ML estimates

Calculations on non-crystalline InGeTe (atomic ratio In:Ge:Te = 5:23:72) with ML-r²SCAN with HSE06's shift (remark: a learned potential made the glass; this method failed a lab check) yield an estimated Tauc optical gap of 0.59 eV. With ML-r²SCAN with HSE06's shift, we obtain for non-crystalline Hf–Si–La–O (17.1 at.% Hf, 15.1 at.% Si, 1.3 at.% La and 66.4 at.% O) (remark: a learned potential made the glass; this method failed a lab check) an estimated Tauc optical gap of 5.95 eV. Calculations on non-crystalline Si–Ge–Zr–O (28.7 at.% Si, 3.7 at.% Ge, 1 at.% Zr and 66.7 at.% O) with ML-r²SCAN with HSE06's shift (remark: a learned potential made the glass; this method failed a lab check) yield an estimated Tauc optical gap of 6.42 eV. Calculations on non-crystalline Ta–Ti–Ge–O (11.3 at.% Ta, 10.7 at.% Ti, 9.4 at.% Ge and 68.6 at.% O) with ML-r²SCAN with HSE06's shift (remark: a learned potential made the glass; this method failed a lab check) yield an estimated Tauc optical gap of 4.46 eV. With ML-r²SCAN with HSE06's shift, we obtain for amorphous Sb26Ge9P50Te15 (remark: a learned potential made the glass; this method failed a lab check) an estimated Tauc optical gap of 0.43 eV. With ML-r²SCAN with HSE06's shift, we obtain for amorphous La49Te44Ge7 oxide (remark: a learned potential made the glass; this method failed a lab check) an estimated Tauc optical gap of 3.88 eV. Calculations on non-crystalline Al–Ba–O (33.7 at.% Al, 7.9 at.% Ba and 58.4 at.% O) with ML-r²SCAN with HSE06's shift (remark: a learned potential made the glass; this method failed a lab check) yield an estimated Tauc optical gap of 5.60 eV. Calculations on non-crystalline Zr–Ca–Al–O–N (19.4 at.% Zr, 13.2 at.% Ca, 8.7 at.% Al, 45.8 at.% O and 12.9 at.% N) with ML-r²SCAN with HSE06's shift (remark: a learned potential made the glass; this method failed a lab check) yield an estimated Tauc optical gap of 3.85 eV. With ML-r²SCAN with HSE06's shift, we obtain for amorphous Si66B18Zr16 oxide (remark: a learned potential made the glass; this method failed a lab check) an estimated Tauc optical gap of 6.10 eV. Calculations on amorphous Si80Sr20 oxynitride with 16% N with ML-r²SCAN with HSE06's shift (remark: a learned potential made the glass; this method failed a lab check) yield an estimated Tauc optical gap of 5.72 eV. With ML-r²SCAN with HSE06's shift, we obtain for non-crystalline Ge–Bi–O (29.6 at.% Ge, 4.4 at.% Bi and 65.9 at.% O) (remark: a learned potential made the glass; this method failed a lab check) an estimated Tauc optical gap of 4.74 eV. With ML-r²SCAN with HSE06's shift, we obtain for non-crystalline Ti–La–Ta–O (27.1 at.% Ti, 5.1 at.% La, 1.7 at.% Ta and 66.1 at.% O) (remark: a learned potential made the glass; this method failed a lab check) an estimated Tauc optical gap of 4.13 eV.